Estimated by a model fitted to DFT

surrogate HSE gives the complex formed by substitutional C on the Ca site and substitutional Ga on the Ca site (CCa–GaCa) in fluorite calcium difluoride (remark: shallow levels aren't counted) a transition level ε(3-/4-) measured down from the CBM of 0.85 eV.
ML-HSE gives P on Sn's site next to a vacancy of Sn in rutile SnO2 (P42/mnm) (remark: shallow levels aren't counted) a transition level ε(1+/0) measured down from the CBM of 1.33 eV.
surrogate HSE gives the complex formed by substitutional Cd on the Si site and substitutional Mg on the Si site (CdSi–MgSi) in alpha-quartz silicon dioxide (P3_221) (remark: shallow levels aren't counted) a transition level ε(1-/2-) measured down from the CBM of 4.19 eV.
ML-HSE gives the complex formed by substitutional Mo on the Zn site and substitutional P on the Zn site (MoZn–PZn) in zinc(II) oxide (ZnO) (remark: shallow levels aren't counted) a transition level ε(4+/3+) measured down from the CBM of 1.36 eV.
ML-predicted HSE predicts that B on N's site next to Nb on B's site in h-BN (P63/mmc) (remark: shallow levels aren't counted) has a transition level ε(1-/2-) measured down from the CBM of 0.43 eV.
surrogate HSE predicts that the complex formed by substitutional Ge on the Ga site and substitutional P on the Ga site (GeGa–PGa) in gallium(III) arsenide (GaAs) (remark: shallow levels aren't counted) has a transition level ε(3+/2+) measured down from the CBM of 0.84 eV.
estimated HSE gives the complex formed by substitutional As on the N site and substitutional Sc on the Al site (AsN–ScAl) in aluminium nitride (AlN) (remark: shallow levels aren't counted) a transition level ε(3+/2+) measured down from the CBM of 5.05 eV.
surrogate HSE gives the complex formed by a substitutional Bi dopant and interstitial Fe (Bi(Si)–Fe(i)) in elemental silicon (Si) (remark: shallow levels aren't counted) a transition level ε(2+/1+) measured down from the CBM of 0.81 eV.
ML-estimated HSE predicts that the complex formed by substitutional F on the C site and substitutional S on the Si site (FC–SSi) in 4H-carborundum (remark: shallow levels aren't counted) has a transition level ε(2+/1+) measured down from the CBM of 1.73 eV.
ML-estimated HSE gives Ti on Si's site next to interstitial N in beta-Si3N4 (P63/m) (remark: shallow levels aren't counted) a transition level ε(2+/1+) measured down from the CBM of 5.4 eV.
estimated HSE predicts that the complex formed by substitutional W on the Si site and a vacancy on the Si sublattice (WSi–VSi) in sinoite (disilicon dinitride oxide) (remark: shallow levels aren't counted) has a transition level ε(1+/0) measured down from the CBM of 5.25 eV.
estimated HSE predicts that the complex formed by a substitutional C dopant and interstitial C (C(Ge)–C(i)) in germanium (Ge) (remark: shallow levels aren't counted) has a transition level ε(0/1-) measured down from the CBM of 0.02 eV.
ML-predicted HSE predicts that the complex formed by a vacancy on the O sublattice and interstitial Fe (V(O)–Fe(i)) in baddeleyite-type hafnium dioxide (remark: shallow levels aren't counted) has a transition level ε(3+/2+) measured down from the CBM of 2.94 eV.
ML-estimated HSE predicts that the complex formed by a substitutional Cl dopant and a substitutional S dopant (ClC–SC) in diamond (carbon) (remark: shallow levels aren't counted) has a transition level ε(1-/2-) measured down from the CBM of 0.35 eV.
ML-HSE predicts that the complex formed by substitutional F on the S site and interstitial H (F(S)–H(i)) in zinc-blende ZnS (F-43m) (remark: shallow levels aren't counted) has a transition level ε(2+/0) measured down from the CBM of 1.98 eV.
estimated HSE predicts that F on O's site next to Li on Si's site in ZrSiO4 (I41/amd) (remark: shallow levels aren't counted) has a transition level ε(1+/0) measured down from the CBM of 5.17 eV.